Estimated by a model fitted to DFT

Crystal & Space group & Case & Method & Result \\
\hline
4H-SiC & P63mc & one I atom in place of a host C atom with the Li_i defect as its nearest neighbour & estimated HSE06 & binding energy (positive if they attract) (Fermi level at the conduction band's bottom) 1.24 eV \\
monoclinic HfO2 & - & Co atom at an interstitial site beside Te substituting for O & ML-predicted HSE06 & binding energy associated with Te_O(+2) + Co_i(+2) → Te_O–Co_i(+4) -0.43 eV \\